Estimated by a model fitted to DFT

SrAl₄O₇ (100) (C2/c) deposited on La₄Ti₃O₁₂ (011̄2) (R3̄); ML-estimated r²SCAN+rVV10; work of separation 1.5 J/m²